Predictions of a model fitted to DFT for known or invented materials (not first-principles results):

Calculations on the neodymium zinc titanium oxide Nd₂ZnTi₃O₁₀ (I4̄m2, No. 119) with ML-r2SCAN yield an electron polaron binding energy of 174 meV.
With ML-r2SCAN, we obtain for Ca₈Ga₃BiAu₂O₁₇ (P2₁/m, No. 11) an electron polaron binding energy of 194 meV.
With ML-r2SCAN+rVV10 and r2SCAN, we obtain for the calcium bismuth arsenide Ca₃BiAs (Pnma, No. 62) an electron polaron binding energy of 15 meV.
Calculations on LiAlGe2P4 (I-4) with ML-r2SCAN yield an electron polaron binding energy of 12 meV.
With ML-r2SCAN, we obtain for TmLaO₄Br (P1̄, No. 2) an electron polaron binding energy of 183 meV.
With ML-r2SCAN, we obtain for MgSc2SnO6 (R3) an electron polaron binding energy of 152 meV.
With ML-r2SCAN, we obtain for the yttrium oxide YO₂ (C2/m, No. 12) an electron polaron binding energy of 234 meV.
Calculations on the potassium palladium fluoride KPdF₅ (P2₁2₁2₁, No. 19) with ML-r2SCAN yield an electron polaron binding energy of 234 meV.